Machine-learning estimates, not calculations

ML-predicted r2SCAN+rVV10 predicts that ThSe(100)/WC(112̄0) has a work of separation of 2.77 J/m². ML-predicted r2SCAN+rVV10 gives CuPd(110) deposited on rhenium trioxide-type ReO₃(110) (remark: this method has passed no lab check, and failed one on pairs that react) a work of separation of 0.91 J/m². ML-predicted r2SCAN+rVV10 predicts that ThN(111)/NiSi(111) has a work of separation of 3.94 J/m². ML-predicted r2SCAN+rVV10 gives AgMg(110) deposited on scheelite-type BaWO₄(001) (remark: this method failed a lab check: a work of adhesion's change between two substrates) a work of separation of 0.68 J/m². ML-predicted r2SCAN+rVV10 predicts that LaPt₂(111)/Cu₂ZnGeSe₄(103) (remark: this method failed a lab check: work of separation) has a work of separation of 1.88 J/m². ML-predicted r2SCAN+rVV10 gives TaSb₂(101̄)/TiSi₂(111) [Fddd] a work of separation of 1.28 J/m². ML-predicted r2SCAN+rVV10 predicts that Fm-3m Pd(100) on R-3m HgIn(10-14) has a work of separation of 3.12 J/m². ML-predicted r2SCAN+rVV10 predicts that Zr(0001) deposited on lithiophosphate-type Li₃PO₄(110) (remark: this method failed a lab check: a work of adhesion's change between two substrates) has a work of separation of 0.92 J/m². ML-predicted r2SCAN+rVV10 predicts that LaGa₂(101̄2)/KErTe₂(101̄1) (remark: this method failed a lab check: work of separation) has a work of separation of 1.01 J/m². ML-predicted r2SCAN+rVV10 gives Fd-3m La2Zr2O7(110) on Immm Sr2PdO3(001) a work of separation of 1.12 J/m². ML-predicted r2SCAN+rVV10 predicts that P63/mmc Ti3SiC2(0001) on I4/mcm Pt3Ge(211) has a work of separation of 5.18 J/m². ML-predicted r2SCAN+rVV10 predicts that SnWO₄(010)/cubic ZnS(110) has a work of separation of 0.39 J/m². ML-predicted r2SCAN+rVV10 predicts that Cu₃Al(100)/TiTc(100) has a work of separation of 3.58 J/m². ML-predicted r2SCAN+rVV10 gives ZrC(100)/RbCl(100) (remark: this method failed a lab check: work of separation) a work of separation of 0.44 J/m². ML-predicted r2SCAN+rVV10 predicts that CoGa₃(001)/PdAs₂(100) has a work of separation of 2.4 J/m². ML-predicted r2SCAN+rVV10 predicts that P21/m ZrTe3(001) on Pnma MoO3(100) (remark: this method failed a lab check: work of separation) has a work of separation of 0.3 J/m². ML-predicted r2SCAN+rVV10 gives KLaTe₂(101̄4)/AgCd₂GaS₄(100) a work of separation of 0.88 J/m². ML-predicted r2SCAN+rVV10 gives MgCu₂(110)/Al(110) a work of separation of 3.14 J/m². ML-predicted r2SCAN+rVV10 predicts that TbTe(100)/Lu(101̄0) has a work of separation of 1.51 J/m². ML-predicted r2SCAN+rVV10 predicts that F-43m ZnTe(111)A on R-3m La2GeI2(0001) has a work of separation of 0.22 J/m². ML-predicted r2SCAN+rVV10 predicts that ScPt(111)/Li₂CeP₂(0001) (remark: this method failed a lab check: work of separation) has a work of separation of 1.5 J/m². ML-predicted r2SCAN+rVV10 gives In(101)/AgAlSe₂(101) (remark: this method failed a lab check: work of separation) a work of separation of 0.8 J/m². ML-predicted r2SCAN+rVV10 gives R-3m BaTiF6(11-20) on Cmc21 Al4CO4(010) a work of separation of 0.74 J/m². ML-predicted r2SCAN+rVV10 predicts that Pm-3m CuAu3(100) on P63/mmc Mg(0001) has a work of separation of 2.71 J/m². ML-predicted r2SCAN+rVV10 gives Pt(111) deposited on Ta-terminated ε-Fe2N-type Ta₂N(101̄1) (remark: this method has passed no lab check, and failed one on pairs that react) a work of separation of 5.74 J/m². ML-predicted r2SCAN+rVV10 gives NbB₂(101̄1)/ZrNi₃(101̄0) a work of separation of 4.24 J/m². ML-predicted r2SCAN+rVV10 gives Pt₂Si(100)/Pt(111) a work of separation of 3.62 J/m². ML-predicted r2SCAN+rVV10 predicts that Pm-3m HoHg(111) on I-42d CuBS2(103) (remark: this method failed a lab check: work of separation) has a work of separation of 2.44 J/m². ML-predicted r2SCAN+rVV10 predicts that MgB₂(101̄1)/MgTiO₃(0001) (remark: this method failed a lab check: work of separation) has a work of separation of 1.16 J/m². ML-predicted r2SCAN+rVV10 gives α-W(111)/LaSn₃(111) a work of separation of 2.86 J/m². ML-predicted r2SCAN+rVV10 gives AlGaN₂(010) [wurtzite (10-10)]/GdVO₄(110) a work of separation of 1.01 J/m². ML-predicted r2SCAN+rVV10 gives Mo(111)/Cd₂GeAs₄(100) (remark: this method failed a lab check: work of separation) a work of separation of 2.89 J/m².